Values estimated by a neural network for known or invented materials (not first-principles results):

## ordered SbTe0.75Se0.25 [R-3m]
ML-r²SCAN+rVV10 results
ρλ figure of merit along the worst transport axis: 678 ×10⁻¹⁶ Ω m²

## TiRu4Ga2Ge [P4/mmm]
ML-DFT (r2SCAN) results
ρλ figure of merit along the worst transport axis: 11.9 ×10⁻¹⁶ Ω m²

## Y2Al13SiAg5 [R-3m]
ML-DFT (r2SCAN) results
ρλ figure of merit along the worst transport axis: 43.0 ×10⁻¹⁶ Ω m²

## AuNi5Bi [P4/mmm]
ML-DFT (r2SCAN) results
ρλ figure of merit along the worst transport axis: 13.4 ×10⁻¹⁶ Ω m²

## AlCr7Sn6 [Pm]
ML-DFT (r2SCAN) results
ρλ figure of merit along the worst transport axis: 72 ×10⁻¹⁶ Ω m²

## GaMnO [P4/mmm]
ML-r²SCAN+rVV10 results
ρλ figure of merit along the worst transport axis: 43.5 ×10⁻¹⁶ Ω m²

## Cu8ZnAl2 [C2/m]
ML-DFT (r2SCAN) results
ρλ figure of merit along the worst transport axis: 9.5 ×10⁻¹⁶ Ω m²

## Fe2Pd5 [C2/m]
ML-DFT (r2SCAN) results
ρλ figure of merit along the worst transport axis: 17.3 ×10⁻¹⁶ Ω m²

## MgSnGeAs2 [I4/mmm]
ML-DFT (r2SCAN) results
ρλ figure of merit along the worst transport axis: 54 ×10⁻¹⁶ Ω m²

## Ca16V7CrOs16 [P4/mbm]
ML-DFT (r2SCAN) results
ρλ figure of merit along the worst transport axis: 113 ×10⁻¹⁶ Ω m²

## Mg3HfTc4 [P4/mmm]
ML-DFT (r2SCAN) results
ρλ figure of merit along the worst transport axis: 16.3 ×10⁻¹⁶ Ω m²

## YBr2Ag2 [P4/nmm]
ML-DFT (r2SCAN) results
ρλ figure of merit along the worst transport axis: 245 ×10⁻¹⁶ Ω m²

## Y4ScCa5 [P4/mmm]
ML-DFT (r2SCAN) results
ρλ figure of merit along the worst transport axis: 72 ×10⁻¹⁶ Ω m²

## Sc5In17Si9 [P-6m2]
ML-DFT (r2SCAN) results
ρλ figure of merit along the worst transport axis: 32.9 ×10⁻¹⁶ Ω m²

## WMg3 [P4/mmm]
ML-DFT (r2SCAN) results
ρλ figure of merit along the worst transport axis: 29.2 ×10⁻¹⁶ Ω m²

## Ag3AuCd [P21/m]
ML-DFT (r2SCAN) results
ρλ figure of merit along the worst transport axis: 12.5 ×10⁻¹⁶ Ω m²

## SrLaIrGa [R3m]
ML-r²SCAN+rVV10 results
ρλ figure of merit along the worst transport axis: 22.6 ×10⁻¹⁶ Ω m²

## Ba2AuIn5 [Cmcm]
ML-DFT (r2SCAN) results
ρλ figure of merit along the worst transport axis: 49.7 ×10⁻¹⁶ Ω m²

## Ni2In2BrF [Pmc2_1]
ML-r²SCAN+rVV10 results
ρλ figure of merit along the worst transport axis: 243 ×10⁻¹⁶ Ω m²

## SrGa9Co5Cu6Pt12 [P6_3/mmc]
ML-DFT (r2SCAN) results
ρλ figure of merit along the worst transport axis: 37.6 ×10⁻¹⁶ Ω m²

## Ba2Ir3Ge5 [Ibam]
ML-DFT (r2SCAN) results
ρλ figure of merit along the worst transport axis: 42.0 ×10⁻¹⁶ Ω m²

## CrPd6F2 [I4mm]
ML-DFT (r2SCAN) results
ρλ figure of merit along the worst transport axis: 35.8 ×10⁻¹⁶ Ω m²

## La7In7Si2Sn4Ir4 [R-3m]
ML-DFT (r2SCAN) results
ρλ figure of merit along the worst transport axis: 49.1 ×10⁻¹⁶ Ω m²

## Li5Rh6Ge [Immm]
ML-DFT (r2SCAN) results
ρλ figure of merit along the worst transport axis: 15.2 ×10⁻¹⁶ Ω m²

## LaY2Mg8P2Pd10 [P4/mmm]
ML-DFT (r2SCAN) results
ρλ figure of merit along the worst transport axis: 28.7 ×10⁻¹⁶ Ω m²

## Ca6La6Mg5Zn5Ga2 [P42/mmc]
ML-DFT (r2SCAN) results
ρλ figure of merit along the worst transport axis: 54 ×10⁻¹⁶ Ω m²

## Sr8In6Ag3Sn3Ir [R-3m]
ML-DFT (r2SCAN) results
ρλ figure of merit along the worst transport axis: 59 ×10⁻¹⁶ Ω m²

## ErMn4Al8 [I4/mmm]
ML-DFT (r2SCAN) results
ρλ figure of merit along the worst transport axis: 32.7 ×10⁻¹⁶ Ω m²

## La21Tm3Bi16Se8 [P-31m]
ML-r²SCAN+rVV10 results
ρλ figure of merit along the worst transport axis: 57 ×10⁻¹⁶ Ω m²

## RhNbGa2 [Amm2]
ML-DFT (r2SCAN) results
ρλ figure of merit along the worst transport axis: 22.2 ×10⁻¹⁶ Ω m²

## MnRh2Zn3 [P-3m1]
ML-DFT (r2SCAN) results
ρλ figure of merit along the worst transport axis: 25.3 ×10⁻¹⁶ Ω m²

## Y5Sc3Si4Te2O [Pnma]
ML-DFT (r2SCAN) results
ρλ figure of merit along the worst transport axis: 67 ×10⁻¹⁶ Ω m²